Estimates from a network trained on simulations for real and hypothetical materials (not first-principles results).

| formula | method | remark | result |
|---|---|---|---|
| Ca4Sb2O (001) [I4/mmm]/As2Te2Se (0001) [R-3m] heterojunction | ML-r2SCAN+rVV10 with HSE06 band edges | - | valence band offset ΔE_v (positive if lower in As2Te2Se) 0.73 eV |
| Zn2SnO4 (001) [Imma] [spinel (100)]/Ba2TiO4 (001) [P2_1/c] heterojunction, fit 2 | ML-r2SCAN+rVV10 with HSE06 band edges | - | valence band offset ΔE_v (positive if lower in Ba2TiO4) 0.18 eV |
| KMnF3 (100) [Pm-3m]/SiC2N4 (100) [Pn-3m] heterojunction | ML-r2SCAN+rVV10 with HSE06 band edges | - | valence band offset ΔE_v (positive if lower in SiC2N4) 0.81 eV |
| SrWO4 (001) [I4_1/a]/InGa3N4 (010) [Cm] [wurtzite (11-20)] heterojunction | ML-r2SCAN+rVV10 with HSE06 band edges | - | valence band offset ΔE_v (positive if lower in InGa3N4) -2.31 eV |
| F-43m AlAs(110) on P63/mmc Zr2N2S(0001) | ML-r2SCAN+rVV10 with HSE06 band edges | - | valence band offset ΔE_v (positive if lower in Zr2N2S) 0.71 eV |
| Pm-3m Mg3NF3(100) on Imma Ca3GeO(110) | ML-r2SCAN+rVV10 with HSE06 band edges | - | valence band offset ΔE_v (positive if lower in Ca3GeO) -4.03 eV |
| GdTaO4 (001) [P2/c]/Rb2Se (110) [Fm-3m] heterojunction | ML-r2SCAN+rVV10 with HSE06 band edges | 4f levels left out | valence band offset ΔE_v (positive if lower in Rb2Se) -2.56 eV |
| Fm-3m SrO(100) on P4/nmm LaOF(101), fit 2 | ML-r2SCAN+rVV10 with HSE06 band edges | - | valence band offset ΔE_v (positive if lower in LaOF) 0.98 eV |
| TiO2 (101) [P4_2/mnm]/CdTe (110) [F-43m] heterojunction | ML-r2SCAN+rVV10 with HSE06 band edges | - | valence band offset ΔE_v (positive if lower in CdTe) -2.10 eV |
| BaWO4 (101) [I4_1/a]/CdS (110) [F-43m] heterojunction | ML-r2SCAN+rVV10 with HSE06 band edges | - | valence band offset ΔE_v (positive if lower in CdS) -1.67 eV |
| Sc2O3 (100) [Ia-3]/GaN (10-10) [P6_3mc] heterojunction | ML-r2SCAN+rVV10 with HSE06 band edges | - | valence band offset ΔE_v (positive if lower in GaN) -1.29 eV |
| MgSe (100) [Fm-3m]/ZnRh2O4 (111) [Fd-3m] heterojunction | ML-r2SCAN+rVV10 with HSE06 band edges | - | valence band offset ΔE_v (positive if lower in ZnRh2O4) 0.33 eV |
| P4mm PbTiO3(210) on Pm-3m CsPbCl3(100), fit 3 | ML-r2SCAN+rVV10 with HSE06 band edges | - | valence band offset ΔE_v (positive if lower in CsPbCl3) -1.24 eV |
| LiF (100) [Fm-3m]/NdOBr (001) [P4/nmm] heterojunction | ML-r2SCAN+rVV10 with HSE06 band edges | 4f levels left out | valence band offset ΔE_v (positive if lower in NdOBr) -1.72 eV |
| PbBrF (001) [P4/nmm]/CuInTe2 (001) [I-42d] heterojunction | ML-r2SCAN+rVV10 with HSE06 band edges | - | valence band offset ΔE_v (positive if lower in CuInTe2) -1.96 eV |
| RbErO2 (0001) [R-3m]/AgInTe2 (110) [I-42d] heterojunction | ML-r2SCAN+rVV10 with HSE06 band edges | 4f levels left out | valence band offset ΔE_v (positive if lower in AgInTe2) 0.19 eV |